Estimated by a model fitted to DFT

When P4/mmm TiAl(001) on P63/m Si3N4(10-10) is calculated with surrogate r2SCAN+rVV10 (remark: this method failed a lab check: work of separation), the ideal work of separation (W_sep) is 4.01 J/m2.
When P6/mmm MgB2(10-11) on I4/mmm Mn2Au(001) is calculated with surrogate r2SCAN+rVV10, the ideal work of separation (W_sep) is 2.97 J/m2.
When cubic LuS(100) covered by tetragonal CoSn2(110) is calculated with surrogate r2SCAN+rVV10, the ideal work of separation (W_sep) is 1.52 J/m2.
We ran surrogate r2SCAN+rVV10 on orthorhombic FeSe2(010) covered by cubic Y2Ti2O7(100) and found that its ideal work of separation (W_sep) is 0.8 J/m2.
We ran surrogate r2SCAN+rVV10 on rhombohedral HgIn(10-14) covered by hexagonal Zn(0001) and found that its ideal work of separation (W_sep) is 1.08 J/m2.
We ran surrogate r2SCAN+rVV10 on cubic HfC(100) covered by B2 PrCd(110) and found that its ideal work of separation (W_sep) is 2.03 J/m2.
When α-Li3N(10-10) covered by orthorhombic MoO3(100) is calculated with surrogate r2SCAN+rVV10, the ideal work of separation (W_sep) is 1.53 J/m2.
When R-3m CaGa2As2(10-14) on Imm2 SrSi6N8(010) is calculated with surrogate r2SCAN+rVV10, the ideal work of separation (W_sep) is 1.08 J/m2.